Machine-learning estimates, not calculations

| crystal | symmetry | system | functional | result |
|---|---|---|---|---|
| alpha-Al2O3 | - | Al vacancy neighboring substitutional Br on the O site | ML-estimated HSE06 | binding energy of the complex ((Br_O-V_Al)[+2] formed from Br_O[+1] + V_Al[+1], positive means attraction) 3.24 eV |
| alpha-quartz SiO2 | - | H at an interstitial site neighboring Be at an interstitial site | surrogate HSE06 | binding energy of the complex ((Be_i-H_i)[−1] formed from Be_i[0] + H_i[−1], positive means attraction) 0.46 eV |
| diamond cubic Si | Fd-3m | Pt on Si's site next to interstitial vanadium (V, which isn't a vacancy) | ML-predicted HSE06 | binding energy of the complex ((Pt_Si-vanadium_i)[−1] formed from Pt_Si[−1] + vanadium_i[0], positive means attraction) 1.54 eV |
| anatase TiO2 | I41/amd | substitutional Ga on the Ti site neighboring substitutional Ca on the Ti site | estimated HSE06 | binding energy of the complex (Fermi level in the middle of the gap, positive means attraction) -0.12 eV |
| HfSiO4 | I41/amd | Al on Hf's site next to B on Si's site | ML-predicted HSE06 | binding energy of the complex (Fermi level in the middle of the gap, positive means attraction) -0.34 eV |
| monoclinic HfO2 | P21/c | substitutional Zr on the Hf site neighboring substitutional Na on the Hf site | estimated HSE06 | binding energy of the complex (neutral pair from neutral constituents, positive means attraction) 0 eV |
| beta-SiC | - | Cu at an interstitial site neighboring Co at an interstitial site | ML-predicted HSE06 | binding energy of the complex (neutral pair from neutral constituents, positive means attraction) 1.1 eV |
| cubic Sc2O3 | - | substitutional In on the Sc site neighboring substitutional Ge on the Sc site | ML-HSE06 | binding energy of the complex ((Ge_Sc-In_Sc)[−1] formed from Ge_Sc[−1] + In_Sc[0], positive means attraction) 0.09 eV |
| HfZrO4 | Pc | W on Zr's site next to interstitial K, an ordered alloy | ML-HSE06 | binding energy of the complex ((W_Zr-K_i)[+3] formed from W_Zr[+2] + K_i[+1], positive means attraction) 0.01 eV |
| zinc-blende SiGe | F-43m | interstitial Fe next to interstitial Na, an ordered alloy | ML-predicted HSE06 | binding energy of the complex ((Fe_i-Na_i)[+1] formed from Fe_i[0] + Na_i[+1], positive means attraction) 0.18 eV |
| magnesium oxide MgO | - | K at an interstitial site neighboring substitutional Ga on the O site | ML-HSE06 | binding energy of the complex ((Ga_O-K_i)[+1] formed from Ga_O[0] + K_i[+1], positive means attraction) 0.32 eV |
| diamond-cubic Ge | Fd-3m | In on Ge's site next to O on Ge's site | ML-predicted HSE06 | binding energy of the complex (neutral pair from neutral constituents, positive means attraction) 1.75 eV |
| gallium arsenide GaAs | - | Ga-on-As antisite defect neighboring substitutional C on the As site | estimated HSE06 | binding energy of the complex ((C_As-Ga_As)[0] formed from C_As[−1] + Ga_As[+1], positive means attraction) 0.48 eV |
| rhombohedral LaAlO3 | - | substitutional B on the La site neighboring substitutional Ag on the Al site | ML-predicted HSE06 | binding energy of the complex ((Ag_Al-B_La)[−1] formed from Ag_Al[−1] + B_La[0], positive means attraction) 0.99 eV |
| indium gallium zinc oxide InGaZnO4 | P2/m | interstitial In neighboring substitutional As on the Ga site, long-range-ordered alloy | ML-predicted HSE06 | binding energy of the complex ((As_Ga-In_i)[+3] formed from As_Ga[+2] + In_i[+1], positive means attraction) 0.2 eV |
| monoclinic ZrO2 | P21/c | interstitial Cu next to interstitial O | ML-HSE06 | binding energy of the complex ((Cu_i-O_i)[+2] formed from Cu_i[+2] + O_i[0], positive means attraction) 0.22 eV |
| tetragonal SrTiO3 | I4/mcm | vanadium at an interstitial site neighboring substitutional In on the Ti site | ML-predicted HSE06 | binding energy of the complex ((In_Ti-vanadium_i)[+1] formed from In_Ti[−1] + vanadium_i[+2], positive means attraction) 0.17 eV |
| rutile GeO2 | - | substitutional In on the Ge site neighboring substitutional F on the O site | ML-predicted HSE06 | binding energy of the complex ((F_O-In_Ge)[+1] formed from F_O[+1] + In_Ge[0], positive means attraction) 0.44 eV |
| wurtzite ZnO | P63mc | Br on O's site next to F on O's site | surrogate HSE06 | binding energy of the complex ((Br_O-F_O)[+2] formed from Br_O[+1] + F_O[+1], positive means attraction) -0.39 eV |
| C | Fd-3m | P on C's site next to interstitial Fe | ML-estimated HSE06 | binding energy of the complex (neutral pair from neutral constituents, positive means attraction) 1.75 eV |
| aluminum nitride AlN | - | substitutional Hf on the Al site neighboring substitutional Cl on the N site | ML-HSE06 | binding energy of the complex (Fermi level at the valence band maximum, positive means attraction) -1.23 eV |
| bixbyite In2O3 | - | Cr at an interstitial site neighboring substitutional C on the In site | estimated HSE06 | binding energy of the complex ((C_In-Cr_i)[+4] formed from C_In[+1] + Cr_i[+3], positive means attraction) 0.57 eV |
| β-Ga2O3 | - | interstitial Ga neighboring substitutional La on the Ga site | ML-HSE06 | binding energy of the complex (Fermi level in the middle of the gap, positive means attraction) 0.37 eV |
| zinc-blende InP | F-43m | Ga on P's site next to P on In's site | ML-estimated HSE06 | binding energy of the complex ((Ga_P-P_In)[+1] formed from Ga_P[−1] + P_In[+2], positive means attraction) 1.73 eV |